Calculated results with some random noise added

We ran approximate HSE06 on substitutional O on the N sublattice next to the Ga vacancy in wurtzite GaN and found that its binding energy for O_N(+1) + v_Ga(-3) → O_N–v_Ga(-2) is 2.53 eV.